A fitted model's guesses for materials that may not exist (not simulated directly):

| compound | space group | system | functional | result |
|---|---|---|---|---|
| Zr16Ga8CuNi3 | Cmcm | - | ML-r2SCAN meta-GGA | reflectance (550 nm) 52 % |
| Lu3PtO | R-3c | - | ML-r2SCAN meta-GGA | transverse sound speed 1.9 km/s |
| Mn(TeO2)2(AsF6)2 | I4/mmm | - | ML-r2SCAN+U | volume 16 Å³/atom |
| YHfAl4 | Pmma | - | ML-r2SCAN meta-GGA | absorption of a small sphere in water (700 to 1350 nm) 4.1 μm²/μm³ |
| AlAs0.5P0.5/In0.3125Ga0.6875P on GaAs0.8125P0.1875(001) | - | - | ML-HSE06 with spin–orbit coupling | predicted second layer's gap 2.1 eV |
| LaCu2O4 | C2/c | - | ML-r2SCAN meta-GGA | distance to the next valence band of its spin 0.35 eV |
| Rb4Br3F | Pm-3m | - | ML-r2SCAN+rVV10 shifted to the HSE06 gap | refractive index at long wavelengths 1.58 |
| MgCaPd2Ga4 | Amm2 | - | ML-r2SCAN meta-GGA | elastic constant (C12) 77 GPa |
| Lu6Cd5In4Se20 | Fd-3m | - | ML-r2SCAN meta-GGA | predicted least direct gap slope with log volume -1.5 eV |
| Al2SiO5 | Pm | - | ML-r2SCAN meta-GGA | gap slope with pressure 45 meV/GPa |
| Rh8Al3 | C2/m | - | ML-r2SCAN meta-GGA | Poisson ratio 0.31 |
| CaV2SiO8 | P-3 | at 300 K | ML-r2SCAN meta-GGA | frequency below which heat is carried (90%) 428 cm-1 |